# Properties predicted by machine learning for possibly hypothetical materials

GaN–a-Ta0.8Mg0.2O2.2 interface
functional: ML-r2SCAN with hybrid band edges
remark: a learned potential made the glass; this method failed a lab check
electron injection barrier: 1.45 eV

MnFeO3 (Ibca)
functional: ML-DFT (r2SCAN)
electronic part of the relative permittivity at the r²SCAN level: 7.09

AlxGa1−xAs (x = 0.875)/ZnxCd1−xSe (x = 0.4375) interface on InP(110)
functional: ML-HSE06 + spin-orbit coupling
remark: this method failed a lab check
Ec(Zn0.4375Cd0.5625Se) - Ec(Al0.875Ga0.125As): -0.69 eV

InGaAs2–a-Ge0.9Al0.1O1.95 interface
functional: ML-r2SCAN with hybrid band edges
remark: a learned potential made the glass; this method failed a lab check
electron injection barrier: 1.82 eV

LaY2TaO7 (Cmcm), (100) surface, from the bulk band edges
functional: ML-hybrid DFT (HSE06)
IP: 5.13 eV

YInAl2O6 (Pmn2_1)
functional: ML-DFT (r2SCAN)
E_form: -3.08 eV/atom

Mo5Si3 (I-42m), (001)-oriented surface
functional: ML-RPBE
RPBE-calculated nitrogen adsorption energy ΔE_N*: -1.11 eV

Ga3AlO6 (R-3), neutral V_Ga, gallium chemical potential at its upper limit
functional: ML-DFT (r2SCAN)
E_form: 9.50 eV

Ba3HfP3 (P2_1/c)
functional: ML-r2SCAN+rVV10
plasma energy ħω_p: 0.71 eV

ScZr2Au2 (I4/mmm)
functional: ML-DFT (r2SCAN)
plasma energy ħω_p: 3.68 eV

amorphous Sb24Te46S30
functional: ML-r2SCAN+D3
remark: a learned potential made the glass
estimated band gap (tail states excluded): 0.99 eV

In0.25Ga0.75As0.6875Sb0.3125/Zn0.6875Mg0.3125Se0.625Te0.375 interface on InP(001)
functional: ML-HSE06 + spin-orbit coupling
remark: this method failed a lab check
Ev(In0.25Ga0.75As0.6875Sb0.3125) - Ev(Zn0.6875Mg0.3125Se0.625Te0.375): 0.95 eV

Ca4Ga10NiPd6Au2 (P-4m2)
functional: ML-DFT (r2SCAN)
plasma energy ħω_p: 5.00 eV

Pd(111) coating on PdSi(111)
functional: ML-r2SCAN+rVV10
remark: this method failed a lab check
work of interfacial separation per unit area: 3.79 J m⁻²

AlNb2 (P2_1/m), (20-1)-oriented surface
functional: ML-r2SCAN+rVV10
vacuum work function: 4.31 eV

Ba2Bi2W3S17 (P-3m1)
functional: ML-r2SCAN+rVV10
effective mass of holes: 2.88 m_e

Ca3Mg7AlSbTe13 (R32)
functional: ML-r2SCAN+rVV10
E_form: -1.07 eV/atom

Li3GeSb3Te7 (P3m1), (11-20) surface
functional: an ML model of the study of adsorption in HSE06+D4 (starting from r2SCAN+rVV10's structures)
ΔE_H* (HSE06+D4): 0.47 eV

1T-PdTe2(0001)/TiO2(100) (P4_2/nmc) Schottky contact
functional: ML-r2SCAN+rVV10 with HSE06 band edges
remark: this method failed a lab check
n-type SBH: 1.09 eV

LiAg2VS4 (Pmn2_1), (010)-oriented surface
functional: ML-DFT (r2SCAN)
surface energy σ: 0.20 J m⁻²

Hg0.1875Mg0.8125S0.4375Se0.1875Te0.375/ZnTe interface on GaSb(001)
functional: ML-HSE06 + spin-orbit coupling
remark: this method failed a lab check
Ec(ZnTe) - Ec(Hg0.1875Mg0.8125S0.4375Se0.1875Te0.375): 0.76 eV

Zn2Sn2AsP3 (C2), (110)-oriented surface, from the bulk band edges
functional: ML-DFT (r2SCAN)
IP: 5.02 eV

Ru2AlSn (P-1)
functional: ML-DFT (r2SCAN)
plasma energy ħω_p: 4.66 eV

PbSi5O12 (P2), (231) surface
functional: ML-DFT (r2SCAN)
surface energy σ: 1.33 J m⁻²

hexagonal Tm2Ni12Bi7 (P-6, no. 174), Ni and Tm on each other's sites, charge: 0
functional: ML-DFT (r2SCAN)
energy required to interchange two atoms on nearby lattice sites: 2.17 eV

bcc Ta(100)/cubic SrN2O6(100) Schottky contact
functional: ML-r2SCAN+rVV10 with HSE06 band edges
remark: this method failed a lab check
n-type SBH: 1.13 eV

Cu3AlAs2 (P3m1)
functional: ML-r2SCAN+rVV10
shear modulus: 28.0 GPa

PtPd2In5 (Immm), (100)-oriented surface
functional: ML-DFT (r2SCAN)
surface energy σ: 0.83 J m⁻²

ML Bi2Se3 on a Zn(10-10) electrode
functional: ML-r2SCAN+rVV10
work of adhesion W_adh for rigid separation: 0.42 J m⁻²

Ca3Ga2N4 (P2_1/c), (010)-oriented surface, from the bulk band edges
functional: ML-DFT (r2SCAN)
IP: 3.70 eV

β-Al0.25In0.5Ga1.25O3/β-AlGaO3 on β-Al1.25Ga0.75O3(001)
functional: an ML model of a dielectric-dependent hybrid + spin-orbit coupling
remark: this method failed a lab check
Ev(β-Al0.25In0.5Ga1.25O3) - Ev(β-AlGaO3): 0.42 eV

Ta3Sb5 (P-4n2)
functional: ML-DFT (r2SCAN)
estimated Eg: 0.00 eV